Estimates, from a fitted model

# ML-estimated fundamental gap [eV]; ML-estimated Debye temperature [K]; ML-estimated elastic modulus [GPa]; ML-estimated formation enthalpy [eV atom⁻¹]
CsPbBr2Cl = 2.48 130 20.6 -1.50
BeO0.4S0.6 = 5.14 800 206 -1.92
BiI0.05Cl0.95 = 0.60 120 20.4 -0.64
Yb3Si5N9O = 3.07 590 273 -1.75
CrFSe5 = 1.12 190 36.4 -0.58
BaNb2Tl2Se11 = 1.25 160 30.7 -0.73
SrAg2GeSe3.2S0.8 = 1.52 180 41.0 -0.79
H9Rh0.96In0.04N3Cl3 = 2.75 300 27.9 -0.53
Cs4Te(PbCl4)3 = 2.51 140 20.5 -1.58
Rb4Ge0.3Si0.7P4S12 = 2.82 180 19.0 -0.87
EuBrF = 3.36 220 59 -3.34
MgH5C5NCl2O = 4.09 270 18.6 -0.51
Be2Ir3Se8 = 0.97 260 109 -0.53
Sr3Ta2NiO9 = 3.94 440 205 -3.08
YbBiO3 = 3.29 310 133 -2.57
Al0.5Ga0.5As0.56P0.44 (space group F-43m) = 2.14 400 117 -0.56